Machine-learning estimates, not calculations

Re(10-11)/CsICl2(01-12) was studied in estimated r2SCAN+rVV10 (remark: this method failed a lab check: work of separation), where its W_sep equals 2.01 J/m².
P6/mmm LaGa2(0001) on Pnma Ni2Si(100) was studied in estimated r2SCAN+rVV10, where its W_sep equals 3.12 J/m².
Within estimated r2SCAN+rVV10, Pt2Te3(0001)/PdGe(011) is found to have a W_sep of 0.82 J/m².
Within estimated r2SCAN+rVV10, K(110)/ZnO(11−20) (remark: this method failed a lab check: a work of adhesion's change between two substrates) is found to have a W_sep of 0.77 J/m².
RbHoS2(0001)/trigonal Pr2O3(0001) was studied in estimated r2SCAN+rVV10, where its W_sep equals 0.21 J/m².
Within estimated r2SCAN+rVV10, P21/c Ba3P14(010) on F-43m ScAuSn(100) is found to have a W_sep of 1.02 J/m².
Within estimated r2SCAN+rVV10, VTc(111)/BiI3(0001) (remark: this method failed a lab check: work of separation) is found to have a W_sep of 1.56 J/m².
Pm-3m BaMoO3(100) on I4/mmm Sr3Ti2O7(001) was studied in estimated r2SCAN+rVV10 (remark: this method failed a lab check: work of separation), where its W_sep equals 2.88 J/m².
I4/m Nb4N5(001) on Pm-3n Mo3Ge(100) was studied in estimated r2SCAN+rVV10, where its W_sep equals 3.36 J/m².
Mg(0001)/MoB(112) was studied in estimated r2SCAN+rVV10 (remark: this method has passed no lab check, and failed one on pairs that react), where its W_sep equals 2.44 J/m².
Within estimated r2SCAN+rVV10, R-3m RbTmO2(10-14) on R-3m BaGeF6(10-10) is found to have a W_sep of 0.63 J/m².
Within estimated r2SCAN+rVV10, Sr3As4(110)/ThOTe(001) is found to have a W_sep of 0.46 J/m².